Surrogate-model predictions

[ML-estimated r2SCAN+rVV10] cubic Tl2PtCl6(110)/cubic LuN(100) stack: interfacial work of separation = 0.65 J/m2
[ML-estimated r2SCAN+rVV10] hexagonal Mo2GaC(10-10)/orthorhombic BaZnOS(110) stack (remark: this method failed a lab check: work of separation): interfacial work of separation = 1.54 J/m2
[ML-estimated r2SCAN+rVV10] P-3m1 Ba3MgNb2O9(0001) on R-3c InF3(01-12): interfacial work of separation = 0.86 J/m2
[ML-estimated r2SCAN+rVV10] tetragonal Mo3B2(201)/cubic ThP(100) stack: interfacial work of separation = 2.44 J/m2
[ML-estimated r2SCAN+rVV10] cubic Al(100)/rhombohedral RbLaO2(10-14) stack (remark: this method failed a lab check: work of separation): interfacial work of separation = 0.74 J/m2
[ML-estimated r2SCAN+rVV10] cubic YZn(110)/orthorhombic Sr3GeO(100) stack (remark: this method failed a lab check: work of separation): interfacial work of separation = 1.05 J/m2
[ML-estimated r2SCAN+rVV10] hexagonal NbN(10-10)/cubic TiTc(111) stack: interfacial work of separation = 3.31 J/m2
[ML-estimated r2SCAN+rVV10] Cmcm ZrGe2(010) on P63/mmc La(0001): interfacial work of separation = 3.09 J/m2
[ML-estimated r2SCAN+rVV10] Si3N4(10−10) (β-silicon nitride type)–AgMg(110) interface (remark: this method failed its lab check): interfacial work of separation = 1.7 J/m2
[ML-estimated r2SCAN+rVV10] cubic Nb3Pt(111)/hexagonal Os(0001) stack: interfacial work of separation = 5.16 J/m2
[ML-estimated r2SCAN+rVV10] hexagonal Cr2AlC(0001)/hexagonal YSi2(10-11) stack: interfacial work of separation = 3.74 J/m2
[ML-estimated r2SCAN+rVV10] P-6m2 ZrTe(10-10) on P-3m1 MgO2H2(0001) (remark: this method failed a lab check: work of separation): interfacial work of separation = 0.29 J/m2
[ML-estimated r2SCAN+rVV10] tetragonal FePt(101)/cubic ScPtSb(110) stack (remark: this method failed a lab check: work of separation): interfacial work of separation = 2.66 J/m2
[ML-estimated r2SCAN+rVV10] Al-terminated γ-LiAlO2-structured LiAlO2(101)–Ca(111) interface (remark: this method failed a lab check: a work of adhesion's change between two substrates): interfacial work of separation = 2.21 J/m2
[ML-estimated r2SCAN+rVV10] hexagonal Os(10-11)/hexagonal Tb(0001) stack: interfacial work of separation = 4.43 J/m2
[ML-estimated r2SCAN+rVV10] hexagonal Ru(0001)/hexagonal Nb2GaC(10-10) stack: interfacial work of separation = 2.91 J/m2